# Surrogate-model predictions for known or invented materials

[ML-r2SCAN+rVV10] Ag(001) on Zr-ended ZrB2(0001) (aluminium diboride structure) (remark: this method failed a lab check): ideal work of separation = 3.19 J/m2
[ML-DFT (r2SCAN)] BaHgZnF6 (P312): average electron effective mass = 0.69 mₑ